Estimates, from a fitted model

# ML-estimated melting point [K]; ML-estimated hardness [GPa]; ML-estimated enthalpy of formation [eV per atom]; ML-estimated bulk modulus [GPa]
AgSbPt$_2$Se$_6$ 990, 1.6, -0.29, 48.7
KBaI3 840, 0.34, -1.92, 14.2
Rb$_2$Sn(FeS$_3$)$_2$ 1000, 1.4, -0.90, 22.7
ZrSb$_3$ 1400, 3.2, -0.53, 79
BaZn 880, 0.77, -0.20, 20.6
AsRh2 1700, 5.6, -0.47, 197
AgBi2P3S3I16 550, 0.8, -0.26, 12.4
Ca$_2$Mg$_3$Br$_{10}$ 910, 0.70, -2.03, 20.5
MgIn$_2$TeSe$_3$ 1200, 1.7, -0.81, 30.4
Cs$_4$CdBr$_6$ 840, 0.43, -1.86, 12.2
caesium tribromide 520, 0.36, -1.11, 7.3
NaSiSeN 1100, 3.5, -1.03, 49.7
LuSn (Pbcm) 1800, 2.6, -0.74, 73
monoclinic NaAs (#14) 850, 1.6, -0.40, 26.5
BiCrSe 1100, 1.9, -0.35, 47.5
BaB$_3$Cl$_{11}$ 380, 1.0, -1.55, 12.3
HgPb$_2$Br$_6$ 600, 0.38, -0.83, 21.1
GaAg6Sb2P 860, 1.9, -0.04, 72
SeH2 300, 0.8, -0.06, 7.9
Tl$_2$Cd$_2$In$_3$Cl$_{15}$ 690, 0.65, -1.31, 18.2
AlGa$_2$S$_3$ 1200, 1.9, -1.17, 31.0
copper diiodide 650, 0.79, -0.23, 17.6
Zn(ClO4)2 480, 1.8, -0.38, 28.6
SrGa$_2$I$_6$Br$_2$ 580, 0.9, -1.09, 13.0